Formula, Symmetry, Case, Method, Remark, Result
Pb(CO3)2, I-42d, -, ML-r2SCAN0, -, high-frequency dielectric constant 3.10
monoclinic BaNaO24Pu6Rb8, No. 11, -, ML-r2SCAN and HSE06, -, static dielectric constant κ 12.3
"I-42m Cu2HgSiTe4(001) on an Im-3m W(110) substrate, fit 2", -, -, ML-r2SCAN+rVV10, this method failed a lab check, W_sep 2.28 J/m2
rhombohedral Al22In3N26Sc, No. 146, -, ML-DD-r2SCANH with spin-orbit coupling, -, estimated band-gap energy 5.32 eV
cubic Ti3W, No. 225, "V_{Ti}^×, titanium chemical potential at its upper limit", ML-r2SCAN, -, energy of formation 1.25 eV
(101) tetragonal Ge2PrY2 surface, No. 139, -, ML-r2SCAN, -, electron work function 2.91 eV
MgGa14In, Amm2, (010) surface, ML-r2SCAN, -, γ_surf 0.45 J/m2
"β-Al1.5In0.25Ga0.25O3/β-(AlxGa1−x)2O3 (x = 0.375), pseudomorphic on β-AlGaO3(010)", -, -, an ML model of a dielectric-dependent hybrid + SOC, this method failed a lab check, conduction band step from the first layer to the second layer -0.14 eV
orthorhombic F6GaIn2Li, No. 25, -, ML-HSE06, -, estimated band-gap energy 3.15 eV
(0001) trigonal Ba2Cs surface, No. 164, -, ML-RPBE, -, E_ad of H using RPBE -0.34 eV
Tl(0001) in contact with spinel-structured ZnGa2O4(001), -, -, ML-r2SCAN+rVV10 with HSE06 band edges, -, n-type Schottky barrier height 0.70 eV
Sr2Sc2B4Se15, P-1, -, ML-r2SCAN+rVV10, -, electron effective mass 1.74 m0
Ga2Zn2Sn, I212121, -, ML-r2SCAN, -, shear modulus G 25.2 GPa
(10-1) monoclinic AuCs2PtSn2 surface, No. 11, -, an ML model of the study of adsorption in HSE06+D4 (starting from r2SCAN's structures), -, adsorption energy of sulfur from HSE06 with the D4 dispersion correction -1.30 eV
(110) tetragonal Be7Ge7Mg5P22 surface, No. 122, -, an ML model of the study of adsorption in HSE06 (starting from r2SCAN's structures), -, adsorption energy E_ads of O at the HSE06 level -0.75 eV
TiGe, P213, -, ML-r2SCAN+rVV10, -, estimated band-gap energy 0.00 eV